# Machine-learning estimates for materials that may not exist (not first-principles results)

Formula  Space group  Theory  Remark  Highest phonon wavenumber at q = 0 (without LO–TO splitting) [cm-1]
Fr₂Zr₃Co₃Au  P4/mmm  ML-r2SCAN  without LO-TO splitting  254
N8H6O6Pb  P-1  ML-r²SCAN+rVV10  without LO-TO splitting  3587